Estimates, from a fitted model

The ML-estimated elastic stiffness constant C11 characteristic of DyRu4Sb12 is 181 GPa.
Re: ML-estimated elastic stiffness c_11 of KMgCuAs$_{2}$F$_{15}$
It's 64 GPa.
Hi all, just a reminder that the ML-estimated elastic constant C11 of Ga$_{5}$Co$_{2}$ is 207 GPa.